Learned estimates of DFT results for possibly hypothetical materials (not first-principles results)

We ran ML-r2SCAN+rVV10 on amorphous Zn92Ta8 oxide (remark: a learned potential made the glass) and found that its mass density ρm is 5.98 g/cc. We ran ML-DFT (r2SCAN) on the point defect Va_F (q = 0) in Ca3AlCl4F29 (space group P1, no. 1) (fluorine-rich environment) and found that its defect formation energy is 1.32 eV. We ran ML-r2SCAN, quasi-harmonic to first order on Nd5AsS4 (space group I4/m, no. 87) and found that its r²SCAN orientation-averaged coefficient of linear thermal expansion at room temperature is 10.9 ppm/K. When the (0001) surface of RbBaCl3 (space group R-3) is calculated with ML-DFT (r2SCAN), the ionization potential (IP) is 6.62 eV. When rhombohedral AlF3(11-20) with a cubic CaSe(100) overlayer, fit 2 is calculated with ML-r2SCAN+rVV10 with HSE06 band edges, the VBO (film relative to the substrate) is 6.69 eV. When La on Ba's site in BaZrS3 (space group Pnma) is calculated with ML-hybrid DFT (HSE06) (remark: further charges may be stable), the (+/0) level relative to the valence band maximum is 1.84 eV. We ran ML-DFT (r2SCAN) on the Li3Cu13 (011) surface (space group Amm2, no. 38) and found that its surface energy per unit area is 1.33 J/m^2. When the CaGeO3/CaTiO3 heterojunction grown on Ba0.5Sr0.5TiO3(001) is calculated with an ML model of a dielectric-dependent hybrid with spin–orbit coupling (remark: this method failed a lab check), the CBO (second layer relative to the first layer) is 0.40 eV.